Q: What does ML-r2SCAN+rVV10 give for Sr2In5As5 [No. 2]?
A: The bulk modulus (K) is 48 GPa.

Q: What does ML-r²SCAN give for Bi6MgO4(PO4)4 [No. 73]?
A: The bulk modulus (K) is 76 GPa.

Q: What does ML-r²SCAN give for Ca3PZn8 [No. 160]?
A: The bulk modulus (K) is 62 GPa.

Task: estimate the ML-r²SCAN result for Mg4Zn6Ir6Pd29 [No. 156].
Answer: bulk modulus (K) 181 GPa

Task: estimate the ML-r2SCAN+U+rVV10 result for PbH4Nb(HPO3)2 [No. 36].
Answer: bulk modulus (K) 33 GPa

Task: estimate the ML-r²SCAN result for ZrPdZnIn [P3m1].
Answer: bulk modulus (K) 120 GPa

Task: estimate the ML-r²SCAN result for Na2Mg3Pb2 [No. 29].
Answer: bulk modulus (K) 29 GPa

Task: estimate the ML-r2SCAN+U result for Mg2VO(SO4)2 [No. 108].
Answer: bulk modulus (K) 56 GPa

Q: What does ML-r²SCAN give for Fe2Si8GeMo2Os5 [P-62m]?
A: The bulk modulus (K) is 240 GPa.

Q: What does ML-r²SCAN give for YMgZnNi7Pd [No. 62]?
A: The bulk modulus (K) is 152 GPa.

Q: What does ML-r²SCAN give for Hf6Zn6N [No. 227]?
A: The bulk modulus (K) is 136 GPa.

Q: What does ML-r²SCAN give for LuZr4TiSi4 [No. 83]?
A: The bulk modulus (K) is 129 GPa.

Task: estimate the ML-r²SCAN result for Y2Ga3 [No. 43].
Answer: bulk modulus (K) 76 GPa

Q: What does ML-r2SCAN+rVV10 give for Nb4SbPb3S14 [P-3]?
A: The bulk modulus (K) is 31 GPa.

Q: What does ML-r²SCAN give for Fe6CoNi3As3Pd2 [No. 123]?
A: The bulk modulus (K) is 160 GPa.

Task: estimate the ML-r²SCAN result for YLaPd5Ge2 [No. 123].
Answer: bulk modulus (K) 121 GPa

Q: What does ML-r²SCAN give for La2Al3Sn [Cm]?
A: The bulk modulus (K) is 63 GPa.

Q: What does ML-r2SCAN+rVV10 give for BaMgSn2As4 [No. 82]?
A: The bulk modulus (K) is 44 GPa.

Task: estimate the ML-r2SCAN+rVV10 result for La3ScTe4 [No. 65].
Answer: bulk modulus (K) 63 GPa

Task: estimate the ML-r²SCAN result for WCo2C2 [No. 1].
Answer: bulk modulus (K) 263 GPa

Q: What does ML-r2SCAN+rVV10 give for Ga2AlSb3 [No. 119]?
A: The bulk modulus (K) is 57 GPa.

Q: What does ML-r²SCAN give for BaHf5Cu6As8 [I4mm]?
A: The bulk modulus (K) is 106 GPa.

Q: What does ML-r²SCAN give for η-carbide Mo4Ni2C?
A: The bulk modulus (K) is 287 GPa.

Q: What does ML-r²SCAN give for Sr15Ca6MgPd2Rh7 [No. 119]?
A: The bulk modulus (K) is 28 GPa.

Task: estimate the ML-r²SCAN result for Ta2W2As [No. 129].
Answer: bulk modulus (K) 168 GPa

Q: What does ML-r²SCAN give for YbMg2ZrAl4Ga4 [No. 156]?
A: The bulk modulus (K) is 73 GPa.

Q: What does ML-r2SCAN+U give for VPO4·H2O [C2/c]?
A: The bulk modulus (K) is 74 GPa.

Q: What does ML-r²SCAN give for Ti4ZnRu3 [No. 194]?
A: The bulk modulus (K) is 193 GPa.

Task: estimate the ML-r²SCAN result for YWB4 [Cmmm].
Answer: bulk modulus (K) 230 GPa

Q: What does ML-r²SCAN give for La9Pd3C2 [No. 164]?
A: The bulk modulus (K) is 42 GPa.

Q: What does ML-r2SCAN+rVV10 give for C22F42 [No. 2]?
A: The bulk modulus (K) is 11 GPa.

Task: estimate the ML-r2SCAN+U result for LiInVO4 [No. 12].
Answer: bulk modulus (K) 120 GPa